Surrogate-model predictions

formula	functional	remark	result
Cmcm TiSi2(021) on Fm-3m Cu(111)	ML-estimated r2SCAN+rVV10	-	work per unit area to separate the interface into two free surfaces 2.9 J m-2
Pnma SrNbO3(101) on P42/mnm RuO2(100)	ML-estimated r2SCAN+rVV10	-	work per unit area to separate the interface into two free surfaces 3.3 J m-2
HfIr₃(110) (Pm3̄m) deposited on Ti₂N(111) (P4₂/mnm)	ML-estimated r2SCAN+rVV10	-	work per unit area to separate the interface into two free surfaces 5.8 J m-2
YCo₅(0001) (P6/mmm) deposited on Nb₃Sn(111) (Pm3̄n)	ML-estimated r2SCAN+rVV10	-	work per unit area to separate the interface into two free surfaces 4.1 J m-2
Mn₂Au(001) (I4/mmm) deposited on MgF₂(101) (P4₂/mnm)	ML-estimated r2SCAN+rVV10	this method failed a lab check: work of separation	work per unit area to separate the interface into two free surfaces 0.6 J m-2
Be(0001)/antifluorite-structured Na₂O(110) interface	ML-estimated r2SCAN+rVV10	this method failed a lab check: a work of adhesion's change between two substrates	reversible work per unit area to separate the interface into two free surfaces 1.4 J m-2
Cu3Au(111) on Y-ended YB2(0001) (aluminium diboride structure)	ML-estimated r2SCAN+rVV10	this method has passed no lab check, and failed one on pairs that react	reversible work per unit area to separate the interface into two free surfaces 2.9 J m-2
TiAl(101)/fluorite-structured PbF₂(110) interface	ML-estimated r2SCAN+rVV10	this method failed a lab check: a work of adhesion's change between two substrates	reversible work per unit area to separate the interface into two free surfaces 1.3 J m-2